Calculated results with some random noise added

formula; symmetry; system; method; remark; result
m-HfO2; -; silicon replacing hafnium complexed with nitrogen replacing oxygen (Si_Hf–N_O); approximate DFT-HSE06; N_O–Si_Hf(+4) has rearranged away from the named sites; transition level above valence band (+4/+3) 0.99 eV
alpha-quartz SiO2; P3221; P on Si's site next to a vacancy of O; approximate DFT-HSE06; -; transition level above valence band (0/-1) 5.69 eV